Machine-learning estimates, not calculations

According to surrogate HSE06 hybrid DFT, vanadium in an interstitial position adjacent to a Re atom occupying a Hf lattice site in ferroelectric orthorhombic HfO2 (remark: shallow levels aren't counted) has a charge-state transition level (2+/+) referenced to the VBM of 3.56 eV.
At the ML-HSE06 hybrid DFT level, a Sc atom occupying a Hf lattice site adjacent to a La atom occupying a Hf lattice site (ScHf–LaHf) in HfZrO4 (Pc) (an ordered alloy) (remark: shallow levels aren't counted) shows a charge-state transition level (+/0) referenced to the VBM of 0.66 eV.